Machine-learning estimates, not calculations

cubic HoTl(100) with a tetragonal NbAs(001) overlayer was studied in ML-estimated r2SCAN+rVV10, where its ideal work of separation equals 3.6 J m-2. Pnma SrNbO3(010) on I-4 ZnGa2Se4(001) was studied in ML-estimated r2SCAN+rVV10 (remark: this method failed a lab check: work of separation), where its ideal work of separation equals 1.8 J m-2. tetragonal BaTiO3(100) with a rhombohedral Ni3Se2(10-11) overlayer was studied in ML-estimated r2SCAN+rVV10 (remark: this method failed a lab check: work of separation), where its ideal work of separation equals 0.6 J m-2. Within ML-estimated r2SCAN+rVV10, hexagonal ZnS(0001)A with a rhombohedral SnSb2Te4(0001) overlayer is found to have an ideal work of separation of 0.4 J m-2. Within ML-estimated r2SCAN+rVV10, rhombohedral KPrTe2(0001) with a tetragonal MnAl(001) overlayer (remark: this method failed a lab check: work of separation) is found to have an ideal work of separation of 0.3 J m-2. cubic PbS(100) with an orthorhombic K2PtS2(011) overlayer was studied in ML-estimated r2SCAN+rVV10, where its ideal work of separation equals 0.4 J m-2. Within ML-estimated r2SCAN+rVV10, orthorhombic Bi2SiO5(100) with a cubic Rb2S(110) overlayer is found to have an ideal work of separation of 0.9 J m-2. cubic SnTe(100) with a monoclinic Pt5Se4(001) overlayer was studied in ML-estimated r2SCAN+rVV10 (remark: this method failed a lab check: work of separation), where its ideal work of separation equals 0.9 J m-2. hexagonal Ru(10-10) with a WC-type ZrTe(11-20) overlayer was studied in ML-estimated r2SCAN+rVV10, where its ideal work of separation equals 3.1 J m-2. Within ML-estimated r2SCAN+rVV10, hexagonal WN(10-12) with a tetragonal Mo3B2(100) overlayer is found to have an ideal work of separation of 5.3 J m-2. cubic Laves phase ZrW2(110) with a β′-TaRu(101) overlayer was studied in ML-estimated r2SCAN+rVV10, where its ideal work of separation equals 5.2 J m-2. Within ML-estimated r2SCAN+rVV10, P-4m2 AlInP2(100) [zincblende (110)] on Fd-3m MgAl2O4(110) is found to have an ideal work of separation of 1.6 J m-2. Within ML-estimated r2SCAN+rVV10, cubic RuAl(100) with a marcasite-type NiSb2(101) overlayer is found to have an ideal work of separation of 3.6 J m-2. Within ML-estimated r2SCAN+rVV10, cubic CoSi(110) with a hexagonal Zr(10-10) overlayer is found to have an ideal work of separation of 3.9 J m-2. Within ML-estimated r2SCAN+rVV10, La(111) on ThO2(110) (fluorite structure) (remark: this method failed a lab check: a work of adhesion's change between two substrates) is found to have an ideal work of separation of 1.5 J m-2. cubic RbMnF3(100) with an α-Al(100) overlayer was studied in ML-estimated r2SCAN+rVV10 (remark: this method failed a lab check: work of separation), where its ideal work of separation equals 0.9 J m-2. Within ML-estimated r2SCAN+rVV10, cubic Fe(100) with a TiSi2(010) [Cmcm] overlayer is found to have an ideal work of separation of 4.3 J m-2. Pnma Pt3Ge2(100) on Pm-3m HoTl(110) was studied in ML-estimated r2SCAN+rVV10, where its ideal work of separation equals 3.3 J m-2. Within ML-estimated r2SCAN+rVV10, P6/mmm NbAu2(11-20) on Fm-3m Au(100) is found to have an ideal work of separation of 3.1 J m-2. P6/mmm SrPd5(10-10) on P4/mbm Nb3B2(100) was studied in ML-estimated r2SCAN+rVV10, where its ideal work of separation equals 4.7 J m-2. P63/mmc Nb4AlC3(0001) on Fm-3m Na2S(111) was studied in ML-estimated r2SCAN+rVV10 (remark: this method failed a lab check: work of separation), where its ideal work of separation equals 0.8 J m-2. P63/mmc Lu(0001) on P63/mmc ScAl3C3(0001) was studied in ML-estimated r2SCAN+rVV10 (remark: this method failed a lab check: work of separation), where its ideal work of separation equals 2.8 J m-2. Within ML-estimated r2SCAN+rVV10, monoclinic PbTi3O7(001) with a fcc Cu(111) overlayer (remark: this method failed a lab check: work of separation) is found to have an ideal work of separation of 1 J m-2. Within ML-estimated r2SCAN+rVV10, bcc Nb(110) with a tetragonal Hf3Si2(110) overlayer is found to have an ideal work of separation of 4.2 J m-2. tetragonal ZnSiAs2(100) with a hexagonal ZnO(11-20) overlayer was studied in ML-estimated r2SCAN+rVV10, where its ideal work of separation equals 0.6 J m-2. Within ML-estimated r2SCAN+rVV10, cubic BeSe(110) with a cubic LaNi2(110) overlayer (remark: this method failed a lab check: work of separation) is found to have an ideal work of separation of 1.4 J m-2. Within ML-estimated r2SCAN+rVV10, hexagonal Cr2AlC(10-10) with a fcc Au(110) overlayer is found to have an ideal work of separation of 2.2 J m-2. Within ML-estimated r2SCAN+rVV10, Pm-3m LaCd(100) on Pm-3m SrHg(100) is found to have an ideal work of separation of 2.1 J m-2. Within ML-estimated r2SCAN+rVV10, cubic Mg2Sn(111) with a rhombohedral Ni3C(11-23) overlayer (remark: this method failed a lab check: work of separation) is found to have an ideal work of separation of 2 J m-2. cubic GeTe(110) with an orthorhombic PtGe2(101) overlayer was studied in ML-estimated r2SCAN+rVV10 (remark: this method failed a lab check: work of separation), where its ideal work of separation equals 1.1 J m-2. Sr(111) on PdSi(111) (MnP structure) was studied in ML-estimated r2SCAN+rVV10 (remark: this method has passed no lab check, and failed one on pairs that react), where its ideal work of separation equals 2.1 J m-2. Within ML-estimated r2SCAN+rVV10, C40 TaGe2(0001) with a bcc Li(100) overlayer is found to have an ideal work of separation of 1.9 J m-2.